Machine-learning estimates, not calculations

diamond cubic Si (Fd-3m), one Pd atom in place of a host Si atom with Cl at an interstitial site as its nearest neighbour; estimated HSE06; binding energy (positive if they attract) (Pd_Si(-1) + Cl_i(0) → Pd_Si–Cl_i(-1)): 1.34 eV
β-Ga2O3 (C2/m), Hf_Ga substitutional defect directly beside the B_Ga substitutional defect; ML-HSE06 (remark: shallow levels aren't counted); transition level above valence band (+2/+1): 0.28 eV
GeO2 (P42/mnm), manganese migration by the interstitial mechanism, rutile, charge +1; ML-predicted r2SCAN; activation energy for migration: 0.76 eV
rutile TiO2, interstitial Li next to interstitial N; ML-predicted HSE06; binding energy (positive if they attract) (Li_i(+1) + N_i(0) → Li_i–N_i(+1)): 0.13 eV